Estimates for ideal, clean interfaces

When spinel ZnAl₂S₄(100)/rock-salt NaI(100) is calculated with estimated r²SCAN+rVV10, the work of separation is 0.17 J/m². When Pm-3m SmRh(100) on Pbam Bi2Al4O9(001) is calculated with estimated r²SCAN+rVV10 (remark: this method failed a lab check: work of separation), the work of separation is 2.75 J/m².